Neural-network predictions for materials that may not exist:

Calculations on Hf<sub>3</sub>Ir<sub>4</sub>Al (I4/mmm, No. 139) with ML-r²SCAN yield a Drude plasma frequency of 4.7 eV.

Calculations on a NdScO<sub>3</sub>(100)/hexagonal MoS<sub>2</sub>(0001) stack with ML-r2SCAN+rVV10 (remark: this method failed a lab check) yield an ideal work of separation (W<sub>sep</sub>) of 0.4 J/m².

Calculations on the (101) surface of Tl<sub>2</sub>SeBr<sub>6</sub> (P4/mnc, No. 128) (from the bulk band edges) with ML-r2SCAN+rVV10 yield an ionization potential of 6.7 eV.

Calculations on CeBrCl<sub>2</sub> (P2<sub>1</sub>/m, No. 11) with ML-r2SCAN+U+rVV10 yield an incompressibility of 34 GPa.

With ML-rev-vdW-DF2, we obtain for KTbSe<sub>2</sub> (R-3m, No. 166) a formation enthalpy of -1.9 eV/atom.

With ML-r²SCAN, we obtain for Mg6CuIn2 (P-62m) a Drude plasma frequency of 5.7 eV.

With ML-r2SCAN with HSE06 band edges, we obtain for interstitial H in Rb2PdF6 (Fm-3m) (remark: further charges may be stable) an ε(0/-1) − E<sub>v</sub> of 3.9 eV.

With ML-r2SCAN+rVV10, we obtain for SrCr<sub>2</sub>Se<sub>4</sub> (Pmmn, No. 59) a m<sub>e</sub>* of 1.1 m_e.

Calculations on Rb<sub>3</sub>Tl<sub>3</sub>Xe<sub>2</sub>Br<sub>16</sub> (P4mm, No. 99) with ML-r²SCAN yield a high-frequency dielectric constant ε<sub>∞</sub> (r2SCAN) of 3.9.

Calculations on the β-(Al<sub>0.75</sub>In<sub>0.25</sub>)<sub>2</sub>O<sub>3</sub>/β-(Al<sub>0.75</sub>Ga<sub>0.25</sub>)<sub>2</sub>O<sub>3</sub> heterojunction on a (010) β-In<sub>0.25</sub>Ga<sub>1.75</sub>O<sub>3</sub> substrate with an ML model of a dielectric-dependent hybrid+SOC (remark: this method failed a lab check) yield a valence band step from the second layer to the first layer of -0.1 eV.

Calculations on the (110) surface of RhTa (Pm-3m, No. 221) with ML-r²SCAN yield a work function of 4.5 eV.

Calculations on Ta<sub>7</sub>Mn<sub>2</sub>W<sub>7</sub>N<sub>8</sub> (I2<sub>1</sub>2<sub>1</sub>2<sub>1</sub>, No. 24) with ML-PBEsol yield an electrical resistivity at 300 K of 44 micro-ohm cm.

With ML-r²SCAN, we obtain for a neutral H monovacancy (V<sub>H</sub>) in C<sub>8</sub>H<sub>4</sub>N<sub>8</sub>Tl<sub>2</sub> (C2/c, No. 15) (hydrogen chemical potential at its upper limit) a formation energy E<sub>f</sub> of 2.0 eV.

Calculations on non-crystalline Ge<sub>21</sub>Sb<sub>45</sub>Se<sub>16</sub>Te<sub>18</sub> with ML-r²SCAN (remark: a learned potential made the glass) yield a static dielectric constant of 37.

Calculations on the (110) surface of AcF<sub>3</sub> (Pm-3m, No. 221) (from the bulk band edges) with ML-r²SCAN yield an ionization potential of 8.7 eV.

Calculations on a PdSe(110)/BaTe<sub>3</sub>(001) stack with ML-r2SCAN+rVV10 (remark: this method failed a lab check) yield an ideal work of separation (W<sub>sep</sub>) of 0.6 J/m².